Formula  Space group  Theory  Real permittivity ε′ at 633 nm
Ca3Sn4  Immm  ML-r²SCAN  8.9
Sr2Ir4GeSb3  P-4m2, No. 115  ML-r2SCAN+rVV10  -3.7
Sc2PdIn3  Fmmm, No. 69  ML-r²SCAN  -0.7
Co6Cu2As  C2/m, No. 12  ML-r²SCAN  -7.9
SrNi2F2  P4/nmm, No. 129  ML-r²SCAN  1.3
SrIrZnGa  R3m  ML-r²SCAN  -5.5
CrMnTi2  P4/mmm, No. 123  ML-r²SCAN  6.3
FrSrReH9  Pnma  ML-r²SCAN  2.3
InGaCo2SiSnRh2  P4/mmm  ML-r²SCAN  3.1
Ba2ScPt2  C2/m  ML-r²SCAN  -1.5
Ti4SrGa3  R-3m  ML-r²SCAN  3.2
RaGaSb  Pmma, No. 51  ML-r2SCAN+rVV10  11.5
Zr10Al10PPbC14  P-1, No. 2  ML-r²SCAN  7.5
Ti2Si  I4/mcm  ML-r²SCAN  1.9
Sc6Fe5Al7  P63/mcm, No. 193  ML-r²SCAN  -2.5
Hf3Zr3PdSc2  P-62m, No. 189  ML-r²SCAN  0.1
YPd3Sn4  P4/mmm, No. 123  ML-r²SCAN  -6.5
InAlZn3  P21/m, No. 11  ML-r²SCAN  -38.0
La2Ba2Rh4B  I4/mmm, No. 139  ML-r²SCAN  4.0
ThSc5BiP4  Pm  ML-r²SCAN  8.7
AlPt5Ba4  P4/mmm, No. 123  ML-r²SCAN  1.9
YbAuGe  Pnma, No. 62  ML-r²SCAN  7.0
AgTi4Te8  F-43m, No. 216  ML-r2SCAN+rVV10  5.1
MnRh3Zn3  R-3m, No. 166  ML-r²SCAN  -0.5